Predictions of a model fitted to DFT:

At the ML-r²SCAN level, NaTi₆MnSi₂O₁₈ in I4₁/a (evaluated at temperature T = 300 K) shows an isotopically pure lattice thermal conductivity of 2.38 W/(m K).
At the ML-r2SCAN+rVV10 with HSE06 band edges level, Bi₂Se₃ monolayer in contact with Fe (110) (remark: this method failed a lab check) shows a ΦBn of -0.59 eV.